Learned estimates of DFT results for real and hypothetical materials (not simulated directly)

1. CsRa6Th2Zn3As9 (Ibam): ML-r2SCAN+rVV10 predicted band-gap energy 0.72 eV
2. Pu-In-Rh-Au compound Pu2In2Rh2Au (P222_1): ML-r2SCAN ωp 1.94 eV
3. NaTl-type LiGa(111)/orthorhombic PbCl2(001) interface: ML-r2SCAN+rVV10 (remark: this method failed a lab check) ideal work of separation 0.66 J m-2
4. CaCl2·6H2O (P321), oxygen vacancy: ML-HSE06 (remark: further charges may be stable) (+1/0) thermodynamic transition level above the valence band edge 2.01 eV